Estimated by a model fitted to DFT

According to ML-estimated r²SCAN+rVV10, Fm-3m HfO2(111) on R-3 CrGeTe3(0001) has a work of separation of 0.28 J/m².
At the ML-estimated r²SCAN+rVV10 level, Ccce AuSn4(010) on Pm-3m VIr3(111) shows a work of separation of 2.72 J/m².
According to ML-estimated r²SCAN+rVV10, P63/mmc Ti3SiC2(0001) on Pm-3m VIr3(111) has a work of separation of 5.66 J/m².
According to ML-estimated r²SCAN+rVV10, Mg (0001) bonded to WSi₂ (101) (remark: this method has passed no lab check, and failed one on pairs that react) has a work of separation of 2.09 J/m².
According to ML-estimated r²SCAN+rVV10, a PbI₂ (0001) [P6₃mc]/SrF₂ (111) [Fm-3m] junction has a work of separation of 0.18 J/m².
At the ML-estimated r²SCAN+rVV10 level, F-43m CuI(110) on Pnma Ca2Ge(100) shows a work of separation of 0.76 J/m².
At the ML-estimated r²SCAN+rVV10 level, an YSi (111) [Cmcm]/ScB₂ (0001) [P6/mmm] junction shows a work of separation of 3.73 J/m².
According to ML-estimated r²SCAN+rVV10, a Ni₃P (100) [I-4]/CoSi₂ (110) [Fm-3m] junction has a work of separation of 3.39 J/m².
According to ML-estimated r²SCAN+rVV10, a TiN (100) [Fm-3m]/W (110) [Pm-3n] junction has a work of separation of 2.75 J/m².
According to ML-estimated r²SCAN+rVV10, a K₂PdCl₄ (100) [P4/mmm]/KLuS₂ (0001) [R-3m] junction has a work of separation of 0.79 J/m².
According to ML-estimated r²SCAN+rVV10, CuAu (101) bonded to SrSnO₃ (001) (remark: this method failed a lab check: a work of adhesion's change between two substrates) has a work of separation of 1.26 J/m².
At the ML-estimated r²SCAN+rVV10 level, a NbAs (001) [I4₁md]/TaRu (101) [P4/mmm] junction shows a work of separation of 4.59 J/m².
At the ML-estimated r²SCAN+rVV10 level, a Ni₃Se₂ (10-11) [R32]/MoO₂ (100) [P4₂/mnm] junction shows a work of separation of 0.46 J/m².
At the ML-estimated r²SCAN+rVV10 level, a TiSi₂ (010) [Cmcm]/ThNi₂ (10-11) [P6/mmm] junction shows a work of separation of 3.69 J/m².
At the ML-estimated r²SCAN+rVV10 level, a TaN (100) [Fm-3m]/YNiBi (110) [F-43m] junction (remark: this method failed a lab check: work of separation) shows a work of separation of 1.8 J/m².
At the ML-estimated r²SCAN+rVV10 level, a Ta₂Se (001) [P4/nmm]/K₂PtS₂ (001) [Immm] junction (remark: this method failed a lab check: work of separation) shows a work of separation of 0.3 J/m².
At the ML-estimated r²SCAN+rVV10 level, a BaNb₇O₉ (001) [P4/mmm]/Sr₂Si (001) [Pnma] junction (remark: this method failed a lab check: work of separation) shows a work of separation of 1.81 J/m².
At the ML-estimated r²SCAN+rVV10 level, P63/mmc Zn(0001) on Pnma Co2Si(100) shows a work of separation of 3.21 J/m².
At the ML-estimated r²SCAN+rVV10 level, a TiN (100) [Fm-3m]/Au (111) [Fm-3m] junction shows a work of separation of 1.56 J/m².
According to ML-estimated r²SCAN+rVV10, a Pd (111) [Fm-3m]/Rb₂PbCl₆ (110) [Fm-3m] junction (remark: this method failed a lab check: work of separation) has a work of separation of 1.25 J/m².
At the ML-estimated r²SCAN+rVV10 level, a SrMg (100) [Pm-3m]/LaYO₃ (100) [Pnma] junction (remark: this method failed a lab check: work of separation) shows a work of separation of 1.11 J/m².
According to ML-estimated r²SCAN+rVV10, a MoO₂ (100) [P2₁/c]/PdCoO₂ (0001) [R-3m] junction has a work of separation of 2.93 J/m².
According to ML-estimated r²SCAN+rVV10, Pm-3m LaSn3(110) on Im-3m Ta(100) has a work of separation of 3.19 J/m².
According to ML-estimated r²SCAN+rVV10, Fm-3m ScSb(100) on Fm-3m LaS(100) has a work of separation of 1.48 J/m².
At the ML-estimated r²SCAN+rVV10 level, a CuAl₂ (101) [I4/mcm]/Bi (0001) [R-3m] junction shows a work of separation of 0.79 J/m².
According to ML-estimated r²SCAN+rVV10, a TbNiSb (110) [F-43m]/Si₃Ge (112) [P-4m2] [diamond structure (110)] junction has a work of separation of 2.1 J/m².
According to ML-estimated r²SCAN+rVV10, a GaTe (20-1) [C2/m]/BiCuS₂ (001) [Pnma] junction has a work of separation of 0.26 J/m².
At the ML-estimated r²SCAN+rVV10 level, Sb (0001) bonded to B-ended TiB₂ (0001) (remark: this method has passed no lab check, and failed one on pairs that react) shows a work of separation of 1.4 J/m².
According to ML-estimated r²SCAN+rVV10, a Ni (111) [Fm-3m]/Mg₃NF₃ (100) [Pm-3m] junction (remark: this method failed a lab check: work of separation) has a work of separation of 1.32 J/m².
At the ML-estimated r²SCAN+rVV10 level, Fm-3m BaS(100) on I4/mmm Ca4Bi2O(001) shows a work of separation of 1.02 J/m².
According to ML-estimated r²SCAN+rVV10, a LiPd (0001) [P-6m2]/CaS (100) [Fm-3m] junction (remark: this method failed a lab check: work of separation) has a work of separation of 0.92 J/m².
According to ML-estimated r²SCAN+rVV10, a CoPt (001) [P4/mmm]/LuIr₂ (111) [Fd-3m] junction has a work of separation of 4.45 J/m².